Rough figures, taken from calculations and perturbed at random

ZB GaAs, Zn_{Ga}-O_{As} complex by approximate DFT-HSE06 (remark: the host may rearrange around O_As–Zn_Ga(-2); at or just beyond a band edge in HSE06) → (0/2-) charge transition level above the VBM 0.86 eV
bixbyite In₂O₃, Oᵢ-Oᵢ complex by approximate DFT-HSE06 → (0/2-) charge transition level above the VBM 2.86 eV
hexagonal La2O3 [P-3m1], Ge on La's site next to a vacancy of O by approximate DFT-HSE06 → (+/-) charge transition level above the VBM 4.16 eV
c-Si, Te_{Si}-C_{Si} complex by approximate DFT-HSE06 → (+/0) charge transition level above the VBM 0.64 eV
HfO₂ [Pca2₁], V_{O}-V_{Hf} complex by approximate DFT-HSE06 (remark: v_Hf–v_O(-4) may not be converged) → (3-/4-) charge transition level above the VBM 5.27 eV
theta-Al2O3 [C2/m], vacancy of O next to a vacancy of O by approximate DFT-HSE06 (remark: v_O–v_O(+4) has rearranged away from the named sites; v_O–v_O(+4) may not be converged) → (4+/2+) charge transition level above the VBM 2.33 eV
hafnon (HfSiO₄), P_{Si}-P_{Si} complex by approximate DFT-HSE06 → (2+/0) charge transition level above the VBM 5.57 eV
cubic Y2O3 [Ia-3], interstitial O next to interstitial O by approximate DFT-HSE06 (remark: O_i–O_i(-4) is lower with its parts further apart) → (2-/4-) charge transition level above the VBM 2.96 eV